Estimated by a model fitted to DFT

At the estimated r2SCAN+rVV10 level, ruthenium aluminide (110) on thallium bismuth sulfide (10-14) (remark: this method failed a lab check: work of separation) shows an ideal work of separation of 1.91 J/m2.
According to estimated r2SCAN+rVV10, sodium lutetium sulfide (10-14) on yttrium platinum antimonide (110) has an ideal work of separation of 0.8 J/m2.
At the estimated r2SCAN+rVV10 level, I41/amd Mo2N(100) on Pm-3m MgAg(110) shows an ideal work of separation of 2.26 J/m2.
According to estimated r2SCAN+rVV10, copper germanide (001) on YPd<sub>3</sub>(111) has an ideal work of separation of 2.77 J/m2.
According to estimated r2SCAN+rVV10, TiRu(110) on tantalum monoboride (010) has an ideal work of separation of 5.27 J/m2.
According to estimated r2SCAN+rVV10, YPd<sub>3</sub>(111) on FeNi<sub>3</sub>(111) has an ideal work of separation of 3.4 J/m2.
At the estimated r2SCAN+rVV10 level, I4/mmm TiH2(101) on R-3 ScCl3(0001) (remark: this method failed a lab check: work of separation) shows an ideal work of separation of 0.25 J/m2.
According to estimated r2SCAN+rVV10, platinum(001) bonded to lead fluoride (110) (remark: this method failed a lab check: a work of adhesion's change between two substrates) has an ideal work of separation of 0.7 J/m2.